- Rb2Ag(SCAs)3 (space group P21/c), (110) surface, from the bulk band edges: ML-r²SCAN valence band maximum below the vacuum level 4.7 eV
- Ta2NbPd (space group No. 123): ML-r²SCAN enthalpy of formation -0.2 eV/atom
- a-GeTeSe (atomic ratio Ge:Te:Se = 27:47:26): ML-r2SCAN with HSE06's shift (remark: a learned potential made the glass; this method failed a lab check) estimated band gap energy by the Tauc method 0.8 eV
- Y(0001) coating on molybdenum disilicide-type MoSi2(001): ML-r2SCAN+rVV10 (remark: this method failed a lab check) W_sep 3.6 J/m²
- sulfur(IV) oxide (space group No. 19), S monovacancy: ML-r2SCAN with HSE06 band edges (remark: further charges may be stable) (+1/0) donor level above the valence band 0.9 eV
- orthorhombic tritantalum pentanitride, W substitutional on Ta: ML-r2SCAN with HSE06 band edges (remark: further charges may be stable) (+1/0) donor level above the valence band 2.1 eV
- Ac2HgOsO8 (space group No. 12): ML-r²SCAN shear modulus G 31 GPa
- a-Zr–Hf–Al–O–N (25.6 at.% Zr, 6.8 at.% Hf, 3.2 at.% Al, 54.1 at.% O and 10.3 at.% N): ML-r2SCAN+rVV10 (remark: a learned potential made the glass) Young's modulus E 147 GPa
- PdSbSe3 (space group No. 11): ML-r2SCAN+rVV10 estimated bandgap energy 0.0 eV
- Ca3PtGeS7 (space group No. 1): ML-r²SCAN shear modulus G 20 GPa
- a-Sc–Te–O (21.4 at.% Sc, 15.5 at.% Te and 63.1 at.% O): ML-r2SCAN+rVV10 (remark: a learned potential made the glass) formation energy -2.5 eV/atom
- F-43m AlP(100) on R-3m LaCuO2(01-12): ML-r2SCAN+rVV10 with HSE06 band edges VBO (AlP relative to LaCuO2) 1.4 eV
- Ac2ScGaO6 (space group No. 148): ML-r²SCAN electron effective mass 1.2 m_0
- Ho2O2Se(01-11) on BaSnO3(110): ML-r2SCAN+rVV10 with HSE06 band edges (remark: 4f levels left out) VBO (Ho2O2Se relative to BaSnO3) 2.6 eV
- Bi3Ti gate electrode on a-HfO2, interfacial oxygen 4.5 nm⁻²: ML-r²SCAN (remark: a learned potential made the glass; this method failed a lab check) metal gate effective work function 4.3 eV
- Na2B2SiO6 (space group No. 9): ML-HSE06 estimated bandgap energy 6.7 eV
- double-layer Nb2PTe2: ML-r2SCAN+rVV10 (remark: this method failed a lab check) work of separation W_sep 0.39 J/m²
- Sr6N3Br2F (space group No. 164): ML-HSE06 estimated bandgap energy 2.8 eV
- AlO2H(100) on Ba2CaWO6(001): ML-r2SCAN+rVV10 with HSE06 band edges VBO (AlO2H relative to Ba2CaWO6) -0.7 eV
- YAuO2 (space group No. 13), (010) slab: an ML model of the study of adsorption in HSE06+D4 (starting from r2SCAN's structures) hydrogen adsorption energy E_ads at the HSE06-D4 level 0.3 eV
- Rb2YBiTe4 (space group No. 10), neutral Te monovacancy, Te-rich: ML-r²SCAN ΔEf 2.8 eV
- Cd2SnHfP4 (space group No. 82), Pd substitutional on Sn: an ML model of the study of a defect (r2SCAN, against HSE06's band edges) (remark: further charges may be stable) E_form (mid-gap Fermi level, growth conditions favoring the defect) 2.7 eV
- I4/mmm Ba2HfS4(001) on F-43m BP(110): ML-r2SCAN+rVV10 with HSE06 band edges VBO (Ba2HfS4 relative to BP) -0.9 eV
- amorphous Ta0.6Si0.4O2.3 on GaAs: ML-r2SCAN with hybrid band edges (remark: a learned potential made the glass; this method failed a lab check) conduction band offset (CBO, Ta0.6Si0.4O2.3 relative to GaAs) 1.5 eV
- a-La–Ti–Si–O (13.9 at.% La, 12.1 at.% Ti, 9.6 at.% Si and 64.3 at.% O): ML-HSE06 (remark: a learned potential made the glass) estimated E_gap (incl. tail states) 4.7 eV
- calcium hydride iodide (space group No. 129): ML-r2SCAN+rVV10 (remark: without LO-TO splitting) ω_max(Γ) 983 cm^-1
- K2Se3(010) on SiGe(110): ML-r2SCAN+rVV10 with HSE06 band edges VBO (K2Se3 relative to SiGe) -1.2 eV
- Zr4InAsP2 (space group No. 187): ML-r²SCAN bulk modulus B 119 GPa
- YSe contact to AlGaN2(0001): ML-r²SCAN interfacial energy γ 0.5 J/m²
- ZrNi3 on InAlAs2(001): ML-r2SCAN with HSE06 band edges (remark: this method failed a lab check) electron Schottky barrier 0.5 eV
- a-P–B–Si–O (19.4 at.% P, 10.2 at.% B, 2.2 at.% Si and 68.2 at.% O): ML-r2SCAN+rVV10 (remark: a learned potential made the glass) Young's modulus E 51 GPa
- amorphous C61Si16H12N11 at 1.526 g/cm³: ML-r2SCAN+rVV10 (remark: a learned potential made the glass) Young's modulus E 79 GPa